Q: What does ML-r2SCAN+rVV10 give for MnGe3Ir2S9 (P6522) (remark: without LO-TO splitting)?
A: The highest-frequency Γ mode without LO–TO splitting is 426 cm-1.